Estimates from a network trained on simulations for possibly hypothetical materials (not calculations)

ML-r²SCAN run on Cs₃F₁₇Fr₂H₄Ir₂ [#2] finished: hole DOS mass m_dh = 18.6 m_e